Machine-learning estimates, not calculations

Task: estimate the surrogate r²SCAN+rVV10 result for P-31m Ta2N(0001) on P-31m PbSb2O6(11-20) (remark: this method failed a lab check: work of separation).
Answer: work of interfacial separation 4.9 J/m²

Q: What does surrogate r²SCAN+rVV10 give for Fe₃O₄(100)/PdSe₂(001) (remark: this method failed a lab check: work of separation)?
A: The work of interfacial separation is 0.97 J/m².

Q: What does surrogate r²SCAN+rVV10 give for HfSiS(001)/YPt₂(110)?
A: The work of interfacial separation is 1.23 J/m².

Q: What does surrogate r²SCAN+rVV10 give for TaIr₃(110)/Ag₂BaS₂(0001) (remark: this method failed a lab check: work of separation)?
A: The work of interfacial separation is 2.29 J/m².

Task: estimate the surrogate r²SCAN+rVV10 result for Fm-3m Rh(110) on R-3m BaNiF6(10-10) (remark: this method failed a lab check: work of separation).
Answer: work of interfacial separation 1.37 J/m²

Q: What does surrogate r²SCAN+rVV10 give for V(110)/BiInO₃(010) (remark: this method failed a lab check: work of separation)?
A: The work of interfacial separation is 3.95 J/m².

Q: What does surrogate r²SCAN+rVV10 give for V₃Si(100)/TbMg(100)?
A: The work of interfacial separation is 2.97 J/m².

Task: estimate the surrogate r²SCAN+rVV10 result for F-43m NiMnSb(100) on F-43m SiC(100) (remark: this method failed a lab check: work of separation).
Answer: work of interfacial separation 4.68 J/m²

Q: What does surrogate r²SCAN+rVV10 give for WS₂(0001)/NdBO₃(011)?
A: The work of interfacial separation is 0.4 J/m².

Q: What does surrogate r²SCAN+rVV10 give for Pt(111) in contact with MgWO₄(1̄11) (wolframite type) (remark: this method failed a lab check: a work of adhesion's change between two substrates)?
A: The work of separation (WoS) is 0.9 J/m².

Task: estimate the surrogate r²SCAN+rVV10 result for NiGe(011)/Na(100).
Answer: work of interfacial separation 1.42 J/m²

Q: What does surrogate r²SCAN+rVV10 give for Ta₂C(0001)/TaMoN(001)?
A: The work of interfacial separation is 3.07 J/m².

Task: estimate the surrogate r²SCAN+rVV10 result for HfB₂(101̄1)/CuAl(112̄).
Answer: work of interfacial separation 3.21 J/m²

Task: estimate the surrogate r²SCAN+rVV10 result for P63/mmc Dy(10-10) on R-3m SrZrN2(10-14) (remark: this method failed a lab check: work of separation).
Answer: work of interfacial separation 1.58 J/m²

Q: What does surrogate r²SCAN+rVV10 give for Si(111)/GdNbO₄(110)?
A: The work of interfacial separation is 1.55 J/m².

Task: estimate the surrogate r²SCAN+rVV10 result for Cmcm BaPd(111) on P4mm BaTiO3(100) (remark: this method failed a lab check: work of separation).
Answer: work of interfacial separation 1.58 J/m²